Machine-learning estimates, not calculations

TaP(001)/Cu(111) junction by ML-r2SCAN+rVV10 → work of separation 4.31 J/m²
Nb4AlC3(0001)/SnF3(111) junction by ML-r2SCAN+rVV10 (remark: this method failed a lab check: work of separation) → work of separation 1.49 J/m²
ZrSe2(0001)/CdTe(110) junction by ML-r2SCAN+rVV10 → work of separation 0.21 J/m²
R-3m Bi(01-12) on P-4m2 AlGaAs2(100) [zincblende (110)] by ML-r2SCAN+rVV10 (remark: this method failed a lab check: work of separation) → work of separation 0.74 J/m²
NbSe2(0001)/wurtzite CuI(10-10) junction by ML-r2SCAN+rVV10 (remark: this method failed a lab check: work of separation) → work of separation 0.19 J/m²
CoCr2O4(100)/monoclinic Al2O3(100) junction by ML-r2SCAN+rVV10 → work of separation 1.01 J/m²
P6/mmm YCu5(0001) on P42/mnm SnO2(101) by ML-r2SCAN+rVV10 (remark: this method failed a lab check: work of separation) → work of separation 2.8 J/m²
hexagonal NbN(10-10)/TaB(010) junction by ML-r2SCAN+rVV10 → work of separation 4.08 J/m²